Output of a DFT surrogate for materials that may not exist (not simulated directly).

[ML-r2SCAN+rVV10] amorphous Sb50Si17Se19S14 (remark: a learned potential made the glass): density = 4.66 g/cm³
[ML-r2SCAN+rVV10] orthorhombic As3GeNaSi2 [Pnma, No. 62]: shear modulus = 16.1 GPa
[ML-GGA-PBEsol] monoclinic BBeCo15P15 (010) surface [Cm, No. 8]: work function = 5.08 eV
[ML-r2SCAN with HSE06's shift] melt-quenched amorphous La37As10Ga53 (remark: a learned potential made the glass; this method failed a lab check): predicted Tauc gap = 2.04 eV